According to ML-DFT-r2SCAN, PtPdSrGe2 in P4/nmm, #129 has a resistivity times mean free path along worst axis of 42.2 ×10⁻¹⁶ Ω m².
At the ML-DFT-r2SCAN level, Ni2Co2LaSe4S4 in P-6, #174 shows an interband ε2 (3 eV) of 11.0.
According to ML-r²SCAN+rVV10, a film of RbF(100) [Fm-3m] on CsICl2(01-12) [R-3m] has an interface dipole of -0.22 eV.
According to ML-r²SCAN and HSE06, BMoSbO6 in P42nm has a total infrared intensity of 10295 km/mol.
According to ML-DFT-r2SCAN, double perovskite NbInCa2O6 has a vibrational free energy (100 K) of 59.7 meV/atom.
According to ML-r²SCAN+rVV10, PaLa2Tl2Se6 in C2/m, #12 has a density of 6.19 g/cm³.
At the ML-DFT-r2SCAN level, CaRuAl4Au2 in P6mm shows an interband ε2 (0.75 eV) of 33.0.
According to ML-r²SCAN+rVV10 and r²SCAN, AsSe in Cmc21, #36 has an electron polaron binding of 7 meV.
At the ML-DFT-r2SCAN level, Nb7TaNa8O24 in R3, #146 shows a strongest infrared line of 446 cm-1.
At the ML-r²SCAN shifted to the HSE06 gap level, Cs2LiAl6As3O24 in P-3 shows a refractive index at 589 nm (across c) of 1.59.
According to ML-r²SCAN+rVV10, Ge2TeO2 in Cc, #9 (at 300 K) has a median lifetime (heat carriers) of 9.5 ps.
According to ML-DFT-r2SCAN, ZnMgS2 in P-4m2, #115 has a hole mass (in the ab plane) of 1.10 m_e.
At the ML-DFT-r2SCAN level, a (001)-oriented Sr2P2O7 surface in Pnma, #62 (from the bulk band edges) shows an electron affinity of 0.31 eV.
According to ML-r²SCAN + SOC, Cs8Sb6O19 in I4/m, #87 has a valence spin splitting coefficient α of 0.0000 eV Å.
At the ML-r²SCAN+rVV10 level, UTa2S6 in C2/m shows a bulk over shear modulus of 1.69.
At the ML-DFT-r2SCAN level, TaInO2 in Pm, #6 shows a volume of 15.4 Å³/atom.